Fm-3m YP(100) on Pnma SrGd2O4(100); ML-r2SCAN+rVV10 (remark: this method failed a lab check); W_sep: 0.8 J m⁻²
ZrTaNiGe (space group P2_1/m, No. 11); ML-r2SCAN; predicted bandgap energy: 0.0 eV
LiMgAuF6 (space group P-31c, No. 163); ML-r2SCAN; hole effective mass mp*: 8 m_0
Zn(0001)/HfS2 monolayer; ML-r2SCAN+rVV10 with HSE06 band edges (remark: this method failed a lab check); φBn: 0.3 eV
a-Al0.58Zn0.42Ox; ML-r2SCAN+rVV10 (remark: a learned potential made the glass); ρ: 4.0 g cm⁻³
MgS0.4375Te0.5625/InP heterojunction on AlAs0.3125Sb0.6875(001); ML-HSE06 + SOC (remark: this method failed a lab check); conduction band offset of InP with respect to MgS0.4375Te0.5625: -1.1 eV
RaHfS3 (space group P6_3/mmc, No. 194); ML-HSE06; predicted bandgap energy: 1.0 eV
NiAs/CdSe(0001) contact; ML-r2SCAN with HSE06 band edges (remark: this method failed a lab check); φBn: 0.0 eV